# ML estimates for materials that may not exist (not simulated directly)

Crystal & Symmetry & Case & Method & Remark & Result \\
\hline
Ba₂UCr₃Be₄ & P4̄m2 & - & ML-DFT-r2SCAN & - & ħω_p (max) 2.32 eV \\
Ga₂MgPdAl₃Ge₂ & Amm2 & - & ML-DFT-r2SCAN & - & volume-normalized absorption cross section of a small nanosphere in water (400–700 nm) 7.55 μm²/μm³ \\
YTaPbB3 & P-6m2 & - & ML-DFT-r2SCAN & - & optical reflectivity R at 650 nm 51.8 % \\
YCe₂P₂ & P4/mbm & - & ML-DFT-r2SCAN & - & N(EF) including spin-orbit coupling 1.03 per eV per atom \\
CrRh₅Se₈ & F4̄3m & - & ML-DFT-r2SCAN & - & mean imaginary part of the interband dielectric function from 800 to 2500 nm 19.0 \\
CuMnRhF₆ & P6₃/mcm & - & ML-DFT-r2SCAN & - & vibrational free energy at 50 K 47.1 meV per atom \\
Rb₄EuBr₆ & R3̄c & - & ML-r2SCAN+rVV10 and r2SCAN & - & integrated molar absorption coefficient of the strongest IR band 156 km/mol \\
ZrNb₁₄V₄Fe₃ & P4/mmm & - & ML-DFT-r2SCAN & - & resistivity × MFP along the best axis 8.3 ×10⁻¹⁶ Ω m² \\
Y₄AgZn₃ & P4/mmm & - & ML-DFT-r2SCAN & - & localized surface plasmon resonance quality factor −ε1/ε2 at 633 nm 0.06 \\
AlSiAg & C222₁ & - & ML-r2SCAN+rVV10 & probably metallic, and in good metals electrons carry most of the heat & minimal lattice thermal conductivity (k_min) 0.86 W m-1 K-1 \\
Ra₉Cu₃La₄Fe₈O₃₀ & P1 & - & ML-r2SCAN+U shifted to the HSE06 gap & - & ideal solar conversion efficiency of a 0.5 micron thick PV cell without phonon-assisted absorption 4.7 % \\
Gd₂Zn(SeO₄)₂(TeO₃)₂ & P1̄ & - & ML-DFT-r2SCAN & - & vibrational free energy at 100 K 64.0 meV per atom \\
Mn3Nb2Ni12Ir6Au6 & P-1 & - & ML-DFT-r2SCAN & - & transport spin polarisation 31 % \\
tetragonal La₂O₂Te(103)/cubic Ge(110), lattice match 2 & - & - & ML-r2SCAN+rVV10 with HSE06 band edges & - & conduction band step from Ge to La₂O₂Te 0.69 eV \\
melt-quenched amorphous tantalum-antimony-selenium (60 at.% Ta, 30 at.% Sb and 10 at.% Se) & - & - & ML-r2SCAN+rVV10 & a learned potential made the glass & average coordination number 9.4 \\
ordered MgSe₀.₇₅S₀.₂₅ & R3m & at 300 K & ML-DFT-r2SCAN & - & lattice component of thermal conductivity (κl) 17.0 W m-1 K-1 \\